Surrogate-model predictions

- film of hexagonal Y5Ge3(0001) on MAX-phase Zr2InN(0001): surrogate r2SCAN+rVV10 work of separation 2.89 J/m²
- film of hexagonal Nb3Se4(11-20) on hexagonal Hf3Al3C5(0001): surrogate r2SCAN+rVV10 work of separation 1.49 J/m²
- Fm-3m PtSn2(111) on Pm-3m NbIr3(111): surrogate r2SCAN+rVV10 work of separation 2.81 J/m²
- film of face-centered cubic Al(110) on hexagonal YSi2(10-11): surrogate r2SCAN+rVV10 work of separation 1.4 J/m²
- film of MgCu2-type ScNi2(100) on hexagonal WS2(0001): surrogate r2SCAN+rVV10 (remark: this method failed a lab check: work of separation) work of separation 1.45 J/m²
- Im-3m Ta(110) on P21/c SrNb2O6(010): surrogate r2SCAN+rVV10 (remark: this method failed a lab check: work of separation) work of separation 2.17 J/m²
- Bi(0001) deposited on LiCl(001): surrogate r2SCAN+rVV10 (remark: this method failed a lab check: a work of adhesion's change between two substrates) work of separation 0.22 J/m²
- film of orthorhombic Ag2O3(010) on orthorhombic GeSe(001): surrogate r2SCAN+rVV10 work of separation 2.89 J/m²
- film of cubic Pd3Sn(100) on B2 YbIn(100): surrogate r2SCAN+rVV10 work of separation 3.46 J/m²
- Sn(100) on ZrSi(111) (FeB structure): surrogate r2SCAN+rVV10 (remark: this method has passed no lab check, and failed one on pairs that react) work of separation 1.64 J/m²
- film of face-centered cubic Pt(111) on hexagonal Ti3Se4(10-10): surrogate r2SCAN+rVV10 work of separation 2.43 J/m²
- Pm-3m PrHg(100) on Im-3m Na(100): surrogate r2SCAN+rVV10 work of separation 0.93 J/m²